Estimated by a model fitted to DFT

estimated r2SCAN+rVV10 gives TiSi<sub>2</sub>(010) (Cmcm) on Pt<sub>2</sub>Ge(10-10) an ideal work of separation (W<sub>sep</sub>) of 3.72 J m⁻².
estimated r2SCAN+rVV10 predicts that I41md NbAs(001) on I41/a BaMoO4(112) (remark: this method failed a lab check: work of separation) has an ideal work of separation (W<sub>sep</sub>) of 1.9 J m⁻².